According to ML-r2SCAN+rVV10, Si0.67Mg0.28Y0.05O1.032N0.442 glass (remark: a learned potential made the glass) has a density of 2.92 g/cm³. According to ML-r2SCAN+rVV10, Ge0.79Ti0.21O1.479N0.347 glass (remark: a learned potential made the glass) has a density of 4.08 g/cm³. According to ML-DFT (r2SCAN), non-crystalline Mo54Cu29P17 (remark: a learned potential made the glass) has a density of 8.88 g/cm³. At the ML-r2SCAN+rVV10 level, amorphous Sc80Se20 oxide (remark: a learned potential made the glass) shows a density of 4.10 g/cm³. According to ML-r2SCAN+rVV10, amorphous Si87Zr7Ca6 oxynitride with 79% N (remark: a learned potential made the glass) has a density of 3.16 g/cm³. At the ML-DFT (r2SCAN) level, non-crystalline Co55Fe24W9P12 (remark: a learned potential made the glass) shows a density of 9.49 g/cm³. According to ML-r2SCAN+rVV10, Ga30Ge12Se11S47 glass (remark: a learned potential made the glass) has a density of 3.70 g/cm³. According to ML-r2SCAN+rVV10, (SiO2)0.7(CaO)0.189(B2O3)0.072(Al2O3)0.039 glass (remark: a learned potential made the glass) has a density of 2.42 g/cm³. According to ML-r2SCAN+rVV10, Si0.6W0.4O0.869N1.02 glass (remark: a learned potential made the glass) has a density of 5.44 g/cm³. At the ML-r2SCAN+rVV10 level, Al0.61Si0.39O1.233N0.308 glass (remark: a learned potential made the glass) shows a density of 2.91 g/cm³. At the ML-r2SCAN+rVV10 level, As8Te54Se38 glass (remark: a learned potential made the glass) shows a density of 5.21 g/cm³. At the ML-DFT (r2SCAN) level, amorphous Mo50Ti33Y17 (remark: a learned potential made the glass) shows a density of 6.96 g/cm³. According to ML-r2SCAN+rVV10, Si45Sb5Te41S9 glass (remark: a learned potential made the glass) has a density of 3.95 g/cm³. According to ML-DFT (r2SCAN), non-crystalline Co87Ta5B8 (remark: a learned potential made the glass) has a density of 9.43 g/cm³. According to ML-r2SCAN+rVV10, amorphous Fe89Si11 oxide (remark: a learned potential made the glass) has a density of 4.75 g/cm³. According to ML-DFT (r2SCAN), amorphous Al73B27 (remark: a learned potential made the glass) has a density of 3.36 g/cm³.